Neural-network predictions for known or invented materials (not first-principles results).

- Zn2Cu3F10 (P1): ML-r²SCAN+rVV10 energy separation to the next conduction band 0.18 eV
- AuYSnTe3 (Cmcm, orthorhombic): ML-r²SCAN+rVV10 energy separation to the next conduction band 0.25 eV
- Li2Ni3Sb2PdS8 (C2/c, monoclinic): ML-r2SCAN energy separation to the next conduction band 0.10 eV
- Ca7Ge7N15 (Pnma): ML-r2SCAN energy separation to the next conduction band 0.02 eV